amorphous Si22Ge3Te42Sb33; ML-r2SCAN+D3 (remark: a learned potential made the glass); predicted electronic gap not counting tail states 1.12 eV
hexagonal MnTe(11-20) on tetragonal Ti3Ge(110); ML-r2SCAN+rVV10 (remark: this method failed a lab check); separation work 1.92 J/m²
amorphous SiO2-Sc2O3 (molar ratio 96.4:3.6); an ML model of a learned potential; mass density (ρ) 2.24 g/cm3
(105) La5AsS4 surface (Immm); ML-DFT (PBEsol); surface energy per unit area 0.72 J/m²
Mg11V5O16 (R-3m); ML-r2SCAN+U; heat of formation -2.77 eV/atom
(10-12) CaAuSn surface (P6_3/mmc); ML-r2SCAN+rVV10; WF 3.66 eV
YIn3 on F-terminated diamond(111); ML-r2SCAN with HSE06 band edges (remark: this method failed a lab check); n-type SBH 0.43 eV
VCa3 (Pm-3m); ML-r2SCAN meta-GGA; heat of formation 0.22 eV/atom
amorphous V2Zr2O9/GaN interface; ML-r2SCAN with hybrid band edges (remark: a learned potential made the glass; this method failed a lab check); conduction band offset (barrier for electrons) 0.75 eV
amorphous Hf0.62Sc0.24Zr0.14O1.08N0.53; ML-r2SCAN+rVV10 (remark: a learned potential made the glass); mass density (ρ) 7.99 g/cm3
amorphous In39S22W20Si19 oxide; ML-r2SCAN with HSE06's shift (remark: a learned potential made the glass; this method failed a lab check); predicted optical band gap Eg from the Tauc plot 4.42 eV
K2UNpS6 (P21/c), at 300 K; ML-r2SCAN meta-GGA; isotope-pure lattice thermal conductivity (LTC) 1.52 W/(m·K)
(010) CsKRbLaH6 surface (C2/c); ML-r2SCAN meta-GGA; surface energy per unit area 0.22 J/m²
Sc2GaAlO6 (P21/c), temperature: 300; ML-r2SCAN meta-GGA; average LTC at room temperature excluding isotope scattering, from r2SCAN Boltzmann transport calculations 7.1 W/(m·K)
amorphous Si93H7 at 2.226 g/cm³; ML-r2SCAN meta-GGA (remark: a learned potential made the glass); DC dielectric constant 15.5
film of ZrCu5 on CdZnTe2(001); ML-r2SCAN with HSE06 band edges (remark: this method failed a lab check); n-type SBH 0.65 eV
MoPt3Sb8 (R-3); ML-r2SCAN meta-GGA; heat of formation -0.34 eV/atom
CuRhTe3 (R-3m); ML-HSE06 hybrid DFT; predicted energy gap 0.00 eV
Sr5Se7 (P-1); ML-r2SCAN+rVV10; modulus of elasticity in shear 19.4 GPa
(010) TiNb5N3 surface (Cmmm); an ML model of the study of adsorption in HSE06 (starting from r2SCAN's structures); Ead of O using HSE06 -2.38 eV
LiAcO2 (P21/c); ML-r2SCAN+U (remark: without LO-TO splitting); ω_max(Γ) 589 1/cm
ZrGe3Co3Ga6 (P-1); ML-r2SCAN meta-GGA; ħω_p 2.56 eV
CuF2·2H2O (Pna21); ML-r2SCAN meta-GGA; heat of formation -1.32 eV/atom
In3Ga7AgPt24 (P1); ML-r2SCAN meta-GGA; ħω_p 2.66 eV